Estimated by a model fitted to DFT

HfSiO4 (I41/amd), Sc on Hf's site next to interstitial N by ML-estimated HSE06 => binding energy (positive if they attract) (Sc_Hf(-1) + N_i(-1) → Sc_Hf–N_i(-2)) -0.22 eV
4H-SiC (P6₃mc, no. 186), nearest-neighbor Kᵢ–Si_{C} pair by surrogate HSE06 => binding energy (positive if they attract) (Fermi level at the conduction band's bottom) 0.26 eV
polar orthorhombic HfO₂ (Pca2₁, no. 29), Cr diffusing interstitially, q = +1 by ML-predicted HSE06 => migration barrier 2.64 eV
ZnGaInO₄ (P2/m, no. 10), nearest-neighbor Fᵢ–Hf_{Zn} pair, an ordered alloy by surrogate HSE06 (remark: shallow levels aren't counted) => transition level below conduction band (+2/+1) 2.74 eV
Al2O3 (R-3c), Se migration by the vacancy mechanism, corundum, on O's site, paired with a vacancy of O, charge -2 by surrogate r²SCAN => migration barrier 5.24 eV
wurtzite GaN, nearest-neighbor Gaᵢ–Ge_{Ga} pair by surrogate HSE06 (remark: shallow levels aren't counted) => transition level above valence band (+2/0) 2.9 eV
m-ZrO₂, nearest-neighbor Crᵢ–Zn_{Zr} pair by surrogate HSE06 (remark: shallow levels aren't counted) => transition level above valence band (+4/+3) 0.09 eV
diamond cubic Si (Fd-3m), In on Si's site next to interstitial N by ML-HSE06 => binding energy (positive if they attract) (In_Si(-1) + N_i(+1) → In_Si–N_i(0)) 1.09 eV
β-Ga₂O₃ (C2/m, no. 12), nearest-neighbor Mo_{Ga}–As_{Ga} pair by ML-HSE06 => binding energy (positive if they attract) (Fermi level at the host's own trapped hole's level) -1.91 eV
quartz (SiO₂) (P3₂21, no. 154), nearest-neighbor Cuᵢ–P_{O} pair by surrogate HSE06 => binding energy (positive if they attract) (P_O(+2) + Cu_i(+2) → P_O–Cu_i(+4)) -1.53 eV
wurtzite AlN (P63mc), Cl on N's site next to Ge on Al's site by ML-estimated HSE06 (remark: shallow levels aren't counted) => transition level below conduction band (+1/-1) 0.49 eV
cubic Y₂O₃, nearest-neighbor Niᵢ–Cd_{Y} pair by ML-predicted HSE06 => binding energy (positive if they attract) (between neutral defects) 3.07 eV
orthorhombic Si₂N₂O (Cmc2₁, no. 36), Nb diffusing interstitially, q = +3 by surrogate r²SCAN => migration barrier 1.14 eV
HfZrO4 (Pc), B on Zr's site next to Ga on Hf's site, an ordered alloy by ML-HSE06 (remark: shallow levels aren't counted) => transition level above valence band (0/-2) 1.4 eV
rutile TiO₂, nearest-neighbor Fᵢ–Cᵢ pair by surrogate HSE06 => binding energy (positive if they attract) (C_i(+4) + F_i(-1) → C_i–F_i(+3)) 0.52 eV